Values estimated by a neural network for possibly hypothetical materials (not calculations)

Q: What does ML-DFT (r2SCAN) give for trigonal Bi4SiSe7 [P-3m1] (remark: without LO-TO splitting)?
A: The maximum zone-center phonon frequency (no LO-TO splitting) is 236 cm^-1.

Task: estimate the ML-DFT (r2SCAN) result for hexagonal CrBeLa3Se7 [P6_3] (remark: without LO-TO splitting).
Answer: maximum zone-center phonon frequency (no LO-TO splitting) 461 cm^-1

Task: estimate the ML-DFT (r2SCAN) result for ZnAl2TeS3 [P1] (remark: without LO-TO splitting).
Answer: maximum zone-center phonon frequency (no LO-TO splitting) 435 cm^-1

Q: What does ML-DFT (r2SCAN) give for NiZnO2 [Pban] (remark: without LO-TO splitting)?
A: The maximum zone-center phonon frequency (no LO-TO splitting) is 531 cm^-1.